Learned estimates of DFT results for real and hypothetical materials (not simulated directly)

compound, space group, method, CBM effective mass [mₑ]
Ti2B3Pb3O12, Pbca, ML-r2SCAN, 4.7